Estimates from a network trained on simulations for known or invented materials (not first-principles results):

At the ML-r2SCAN + spin-orbit coupling level, BaCdPH (No. 156) shows a conduction spin splitting of 0.2 meV.

According to ML-r²SCAN, Hf9CN9 (P42/mcm) has a density of 13.1 g/cm³.

At the ML-r²SCAN level, PdP2 (No. 58) shows a volume of 16.1 Å³/atom.

According to ML-r²SCAN, Ca2TiO4 (No. 74) has a gap slope with pressure of 11 meV/GPa.

According to ML-r2SCAN+rVV10, Fm-3m KH(100) on Fm-3m Fe3Al(110) has a shortest distance across of 1.66 Å.

At the ML-r2SCAN+rVV10 level, Fm-3m BaS(100) on F-43m AlP(100) shows an interface dipole of -2.23 eV.

According to ML-r²SCAN, LaNiPdSn (No. 160) has an interband ε2 (2 eV) of 12.1.

According to ML-r2SCAN+rVV10, CsBaZn4AgP4 (No. 198) has a hole density of states mass of 1.76 m_e.

According to ML-r²SCAN, CaAu2Al2 (No. 139) has an absorption of a small sphere in water (400 to 700 nm) of 25.7 μm²/μm³.

According to ML-r2SCAN+U, Y2MnZrO6 (R3) has a predicted least direct gap of 3.78 eV.

According to ML-r²SCAN, LaCu4Ag8 (No. 139) has a universal anisotropy index of 0.56.

At the ML-r²SCAN level, SrCaBi4O8 (No. 44) (T = 300 K) shows a lattice thermal conductivity of 1.54 W/(m K).

According to ML-r2SCAN+rVV10, glassy La0.78Al0.13Si0.09OxNy (N/(N+O) = 0.06) (remark: a learned potential made the glass) has a mean bond length of 2.370 Å.

According to ML-r2SCAN with HSE06 band edges, an O substitutional on Mg in MgGeN2 (No. 33) (remark: further charges may be stable) has a transition level below conduction band (+1/0) of 2.85 eV.

At the ML-r²SCAN level, Sc3Pd3In2Si (P-62m) shows a reflectance (633 nm) of 53.3 %.

According to ML-r2SCAN+rVV10 shifted to the HSE06 gap, Na4GeS4 (P42/nmc) has a direct absorption at 589 nm of 0.0 per μm.

At the ML-r2SCAN+rVV10 and r2SCAN level, CsNaSb (P2/m) shows an elastic constant (C11) of 28 GPa.

At the ML-r²SCAN level, Cu4ScIn3 (No. 123) shows a universal anisotropy index of 1.65.

According to ML-r²SCAN, Hf3AuGa3Ge2 (No. 189) has an interband ε2 (1.25 eV) of 32.5.

According to ML-r2SCAN+rVV10, a Ta2O5(011) slab (No. 62) (from the bulk band edges) has an electron affinity of 4.04 eV.

At the ML-r2SCAN shifted to the HSE06 gap level, U2ZnCdPb4O12 (P21) shows a direct absorption at 589 nm of 0.0 per μm.

According to ML-r2SCAN+rVV10, CaAg3Te3 (R-3) has a permittivity at 633 nm (ε1) of 3.8.

According to ML-r2SCAN+rVV10, RbGa5 (Pmn21) has a density of 5.32 g/cm³.

At the ML-r²SCAN level, Hf2Cr3Pd3Au (No. 1) shows a states at the Fermi level of 0.452 per eV per atom.